Surrogate-model predictions

Task: estimate the ML-estimated r2SCAN+rVV10 result for HoS(100) [Fm-3m] grown on Ag3Sn(001) [Pmmn].
Answer: work per unit area to separate the interface into two free surfaces 1.3 J/m^2

Q: What does ML-estimated r2SCAN+rVV10 give for P63/mmc Re(10-10) on Fm-3m Pb(111)?
A: The work per unit area to separate the interface into two free surfaces is 2.5 J/m^2.

Task: estimate the ML-estimated r2SCAN+rVV10 result for Im-3m Ir3Ge7(110) on I-4 Ni3P(110).
Answer: work per unit area to separate the interface into two free surfaces 2.3 J/m^2

Q: What does ML-estimated r2SCAN+rVV10 give for Pm-3m Pd3Sn(111) on Pm-3m Ni3Si(110)?
A: The work per unit area to separate the interface into two free surfaces is 3.7 J/m^2.

Task: estimate the ML-estimated r2SCAN+rVV10 result for Ti2N(210) [P4_2/mnm] grown on PrHg(110) [Pm-3m].
Answer: work per unit area to separate the interface into two free surfaces 2.3 J/m^2

Task: estimate the ML-estimated r2SCAN+rVV10 result for Zn(0001) [P6_3/mmc] grown on MgTe2(100) [Pa-3] (remark: this method failed a lab check: work of separation).
Answer: work per unit area to separate the interface into two free surfaces 0.5 J/m^2

Q: What does ML-estimated r2SCAN+rVV10 give for Fe(110) [Im-3m] grown on TaRu(111) [P4/mmm]?
A: The work per unit area to separate the interface into two free surfaces is 4.4 J/m^2.

Task: estimate the ML-estimated r2SCAN+rVV10 result for SrF2(111) [Fm-3m] grown on NdAlO3(10-11) [R-3c].
Answer: work per unit area to separate the interface into two free surfaces 0.9 J/m^2